Estimated by a model fitted to DFT

Q: What does ML-estimated r²SCAN+rVV10 give for the C15 YNi2(111)/trigonal ZrSe2(0001) interface (remark: this method failed a lab check: work of separation)?
A: The interface separation energy is 1.96 J/m².